Estimated by a model fitted to DFT

Crystal  Method  Remark  Work of separation [J/m²]
ZrGe2(010)/BaSb2O6(10-12)  estimated r2SCAN+rVV10  this method failed a lab check: work of separation  2.23
YCo5(10-10)/HfSi2(001)  estimated r2SCAN+rVV10  -  4.57
PtCoO2(0001)/Ba3SiO5(001)  estimated r2SCAN+rVV10  this method failed a lab check: work of separation  1.56
Fe2B(211)/Er(10-10)  estimated r2SCAN+rVV10  -  3.65
NdCd(100)/Cs(100)  estimated r2SCAN+rVV10  -  0.67
MgO2H2(0001)/B6As(0001)  estimated r2SCAN+rVV10  -  0.36
TiAl(101)–BeO(10−10) interface  estimated r2SCAN+rVV10  this method failed a lab check: a work of adhesion's change between two substrates  0.72
AgInS2(101)/RbCaF3(110)  estimated r2SCAN+rVV10  -  0.87
Pm-3m YPt3(111) on P6422 TaSi2(0001)  estimated r2SCAN+rVV10  -  3.92
Hf3Ge(100)/RbLaO2(10-14)  estimated r2SCAN+rVV10  this method failed a lab check: work of separation  1.59
R-3m RbDyO2(0001) on Fddd Ag2SO4(001)  estimated r2SCAN+rVV10  -  0.46
TiH2(112)/Hf2S(0001)  estimated r2SCAN+rVV10  -  2.65
Sb(0001)–4H-type SiC(11−20) interface  estimated r2SCAN+rVV10  this method failed its lab check  0.88
MnPt(110)/Bi2Se3(0001)  estimated r2SCAN+rVV10  this method failed a lab check: work of separation  1.14
NdSF(001)/Cu2CdSiTe4(001)  estimated r2SCAN+rVV10  -  0.44
monoclinic MoTe2(001)/LiZnP(110)  estimated r2SCAN+rVV10  this method failed a lab check: work of separation  0.33